Surrogate-model predictions for materials that may not exist.

Calculations on Y₃Mg₃Ga₆Co₂Si₄ in Cm with ML-DFT (r2SCAN) yield an elastic modulus c33 of 168 GPa.
Calculations on C₁₈H₅₄B₂Ge₂Si₄ in P1̄ with ML-r2SCAN+rVV10 yield an elastic modulus c33 of 16 GPa.
Calculations on TiRu₂Mg in P4mm with ML-DFT (r2SCAN) yield an elastic modulus c33 of 206 GPa.
With ML-DFT (r2SCAN), we obtain for Mg(HSO₄)₂ in P2₁/c an elastic modulus c33 of 63 GPa.
With ML-DFT (r2SCAN), we obtain for YbTa₃VIn₂Ni in Cmmm an elastic modulus c33 of 177 GPa.
With ML-DFT (r2SCAN), we obtain for TiPdNi₂ in I4/mmm an elastic modulus c33 of 286 GPa.
With ML-DFT (r2SCAN), we obtain for Ti₂Mo₃CoAl₂ in C2/m an elastic modulus c33 of 289 GPa.
With ML-DFT (r2SCAN), we obtain for La₈Mg₂Pd in C2/m an elastic modulus c33 of 52 GPa.
With ML-DFT (r2SCAN), we obtain for Ba3ZnF8 in I4/mmm an elastic modulus c33 of 94 GPa.
Calculations on Rh₅Al₂As in Pbam with ML-DFT (r2SCAN) yield an elastic modulus c33 of 319 GPa.
With ML-DFT (r2SCAN), we obtain for Ba₄Zn₃F₁₄ in P6̄2m an elastic modulus c33 of 111 GPa.
Calculations on MgCa2Cd2Se5 in I-4m2 with ML-r2SCAN+rVV10 yield an elastic modulus c33 of 56 GPa.
With ML-DFT (r2SCAN), we obtain for Y2Ni4AgGe3 in Cmm2 an elastic modulus c33 of 181 GPa.
Calculations on La₂₁SnSb₁₈ in Pmma with ML-DFT (r2SCAN) yield an elastic modulus c33 of 90 GPa.
With ML-r2SCAN+rVV10, we obtain for BaMg₃Ca in R3̄m an elastic modulus c33 of 44 GPa.
With ML-DFT (r2SCAN), we obtain for LaMgCoZn2 in Imm2 an elastic modulus c33 of 94 GPa.
With ML-r2SCAN+rVV10, we obtain for Sc4AuS2 in Cmcm an elastic modulus c33 of 169 GPa.
With ML-DFT (r2SCAN), we obtain for Sr₅Ir₂Ga₅ in C2/m an elastic modulus c33 of 68 GPa.
With ML-DFT (r2SCAN), we obtain for MnNi5P in P4/mmm an elastic modulus c33 of 285 GPa.
Calculations on Sc6In9Cu3Pt2 in P-62m with ML-DFT (r2SCAN) yield an elastic modulus c33 of 132 GPa.
With ML-DFT (r2SCAN), we obtain for Li₅SnAs₂ in I4/mcm an elastic modulus c33 of 71 GPa.
Calculations on ZrZnAl2 in P4/mmm with ML-DFT (r2SCAN) yield an elastic modulus c33 of 214 GPa.
Calculations on CaLa2SiBi2As2 in P2 with ML-DFT (r2SCAN) yield an elastic modulus c33 of 82 GPa.
With ML-DFT (r2SCAN), we obtain for Ni₅Ge₃ in Cm an elastic modulus c33 of 262 GPa.
Calculations on Cu₃Au₃Al₂ in P6̄2m with ML-DFT (r2SCAN) yield an elastic modulus c33 of 211 GPa.
With ML-DFT (r2SCAN), we obtain for La4Ni3Ru in Pmm2 an elastic modulus c33 of 69 GPa.
With ML-DFT (r2SCAN), we obtain for Sc₂CoRhGa₄ in Amm2 an elastic modulus c33 of 178 GPa.
Calculations on BaVP in P4/nmm with ML-DFT (r2SCAN) yield an elastic modulus c33 of 45 GPa.
Calculations on Y₅Ga₆ in Cmmm with ML-DFT (r2SCAN) yield an elastic modulus c33 of 134 GPa.
With ML-DFT (r2SCAN), we obtain for K₂Al₃InO₆ in P1 an elastic modulus c33 of 116 GPa.
With ML-r2SCAN+rVV10, we obtain for La₂TaSbMo₂O₁₂ in Fmmm an elastic modulus c33 of 269 GPa.
Calculations on Ti4Ta2C3S3 in C2/c with ML-DFT (r2SCAN) yield an elastic modulus c33 of 364 GPa.